Estimates for ideal, clean interfaces

Task: estimate the ML-estimated r2SCAN+rVV10 result for cubic MgPd(111) deposited on cubic SrTl(110).
Answer: W_sep 2.06 J m⁻²

Task: estimate the ML-estimated r2SCAN+rVV10 result for monoclinic TaTe₂(201̄) deposited on orthorhombic Ta₅B₆(010).
Answer: W_sep 1.13 J m⁻²

Task: estimate the ML-estimated r2SCAN+rVV10 result for rutile-type IrO₂(100) deposited on cubic ZnAl₂O₄(110) (remark: this method failed a lab check: work of separation).
Answer: W_sep 2.48 J m⁻²

Q: What does ML-estimated r2SCAN+rVV10 give for hexagonal Co(101̄0) deposited on cubic ZrIr₃(100)?
A: The W_sep is 4.61 J m⁻².

Q: What does ML-estimated r2SCAN+rVV10 give for cubic spinel ZnAl₂S₄(100) deposited on cubic Rb₂O(110)?
A: The W_sep is 1.17 J m⁻².

Task: estimate the ML-estimated r2SCAN+rVV10 result for orthorhombic perovskite GdGaO₃(001) deposited on cubic LaAlO₃(110).
Answer: W_sep 3.42 J m⁻²

Task: estimate the ML-estimated r2SCAN+rVV10 result for Cmcm ZrSi2(001) on Fd-3m Bi2Ir2O7(100).
Answer: W_sep 2.54 J m⁻²

Task: estimate the ML-estimated r2SCAN+rVV10 result for hexagonal Zr₅Ge₃(101̄0) deposited on hexagonal TaSi₂(101̄0).
Answer: W_sep 4.03 J m⁻²

Q: What does ML-estimated r2SCAN+rVV10 give for Al₃Sc(111) bonded to SrMoO₃(110) (remark: this method has passed no lab check, and failed one on pairs that react)?
A: The W_sep is 1.92 J m⁻².

Q: What does ML-estimated r2SCAN+rVV10 give for monoclinic CuAl(112̄) deposited on trigonal SrZn₂As₂(101̄1) (remark: this method failed a lab check: work of separation)?
A: The W_sep is 1.33 J m⁻².

Task: estimate the ML-estimated r2SCAN+rVV10 result for tetragonal MoO₂(100) deposited on β-BaCu₄S₃(010) (remark: this method failed a lab check: work of separation).
Answer: W_sep 0.79 J m⁻²

Q: What does ML-estimated r2SCAN+rVV10 give for F-43m SiC(110) on P-43n Ag3PO4(110)?
A: The W_sep is 2.67 J m⁻².

Task: estimate the ML-estimated r2SCAN+rVV10 result for tetragonal AlInAs₂(100) [zincblende (110)] deposited on orthorhombic perovskite YScO₃(001).
Answer: W_sep 1.99 J m⁻²

Q: What does ML-estimated r2SCAN+rVV10 give for monoclinic Ga₂Se₃(010) deposited on B3 AlSb(110)?
A: The W_sep is 0.64 J m⁻².

Task: estimate the ML-estimated r2SCAN+rVV10 result for Co2Si-type Ni₂Ge(001) deposited on B2 NdCd(100).
Answer: W_sep 3.75 J m⁻²

Task: estimate the ML-estimated r2SCAN+rVV10 result for cubic LuMg(111) deposited on SiC(111)B [F4̄3m] (remark: this method failed a lab check: work of separation).
Answer: W_sep 3.78 J m⁻²

Task: estimate the ML-estimated r2SCAN+rVV10 result for hexagonal Tb(0001) deposited on cubic VH₂(111).
Answer: W_sep 2.74 J m⁻²

Q: What does ML-estimated r2SCAN+rVV10 give for orthorhombic SiS₂(010) deposited on cubic CeO₂(110)?
A: The W_sep is 0.31 J m⁻².

Task: estimate the ML-estimated r2SCAN+rVV10 result for tetragonal TiAl₃(101) deposited on cubic HfN(100).
Answer: W_sep 2.25 J m⁻²

Task: estimate the ML-estimated r2SCAN+rVV10 result for body-centered cubic Li(100) deposited on orthorhombic HfSi₂(001).
Answer: W_sep 1.88 J m⁻²

Q: What does ML-estimated r2SCAN+rVV10 give for tetragonal BAsO₄(100) deposited on tetragonal ScVO₄(101)?
A: The W_sep is 0.63 J m⁻².

Task: estimate the ML-estimated r2SCAN+rVV10 result for Ca(001) on Li3PO4(010) (lithiophosphate structure) (remark: this method failed a lab check: a work of adhesion's change between two substrates).
Answer: W_sep 0.56 J m⁻²

Q: What does ML-estimated r2SCAN+rVV10 give for β-Co(100) deposited on layered perovskite Ca₃Ti₂O₇(100) (remark: this method failed a lab check: work of separation)?
A: The W_sep is 0.95 J m⁻².

Q: What does ML-estimated r2SCAN+rVV10 give for tetragonal TiGa₃(112) deposited on tetragonal BiOF(001) (remark: this method failed a lab check: work of separation)?
A: The W_sep is 0.92 J m⁻².

Q: What does ML-estimated r2SCAN+rVV10 give for tetragonal MnPd(110) deposited on tetragonal Ag₂BaGeS₄(110) (remark: this method failed a lab check: work of separation)?
A: The W_sep is 1.5 J m⁻².

Q: What does ML-estimated r2SCAN+rVV10 give for Ti(0001) bonded to α-silicon nitride-structured Si₃N₄(101̄0) (remark: this method failed its lab check)?
A: The W_sep is 3.93 J m⁻².

Q: What does ML-estimated r2SCAN+rVV10 give for hexagonal Co(0001) deposited on orthorhombic RuGa₂(001) (remark: this method failed a lab check: work of separation)?
A: The W_sep is 3.66 J m⁻².

Task: estimate the ML-estimated r2SCAN+rVV10 result for rhombohedral InF₃(011̄2) deposited on orthorhombic BaI₂(001).
Answer: W_sep 0.68 J m⁻²

Task: estimate the ML-estimated r2SCAN+rVV10 result for NaCl-type HgPo(100) deposited on cubic NiAl(110).
Answer: W_sep 1.47 J m⁻²

Task: estimate the ML-estimated r2SCAN+rVV10 result for orthorhombic perovskite KNbO₃(010) deposited on orthorhombic Sb₂S₃(100).
Answer: W_sep 0.47 J m⁻²

Task: estimate the ML-estimated r2SCAN+rVV10 result for tetragonal ZrAl₃(001) deposited on orthorhombic ZrPtGe(100).
Answer: W_sep 3.64 J m⁻²

Q: What does ML-estimated r2SCAN+rVV10 give for P4/mmm MnIr(112) on Pm-3m TmMg(100)?
A: The W_sep is 3.57 J m⁻².